Calculated results with some random noise added

At the approximate HSE level, a Sr atom occupying a Hf lattice site adjacent to a N atom occupying an O lattice site in polar orthorhombic hafnia (Pca21, No. 29) shows a charge-state transition level (0/1−) referenced to the VBM of 1.66 eV.

According to approximate HSE, H at an interstitial site adjacent to a C atom occupying an O lattice site in monoclinic zirconium dioxide (P21/c, No. 14) has a complex binding energy for (C_O-H_i)¹⁻ from C_O²⁻ + H_i¹⁺ (energy released on pairing) of 1.18 eV.

At the approximate HSE level, an O-site vacancy adjacent to a Si atom occupying an Al lattice site in α-aluminum oxide (R-3c, No. 167) (remark: Si_Al–v_O can rearrange into a lower defect) shows a complex binding energy for (Si_Al-V_O)¹⁻ from Si_Al¹⁻ + V_O⁰ (energy released on pairing) of 1.93 eV.